Surrogate-model predictions

{"compound": "cubic TmMg(100)/cubic BaSe(100) stack", "method": "estimated r2SCAN+rVV10", "remark": "this method failed a lab check: work of separation", "work of separation (WoS) [J/m²]": 0.9}
{"compound": "La(001) on ZnTiO3(10−14) (ilmenite structure)", "method": "estimated r2SCAN+rVV10", "remark": "this method failed a lab check: a work of adhesion's change between two substrates", "interfacial cleavage energy [J/m²]": 2}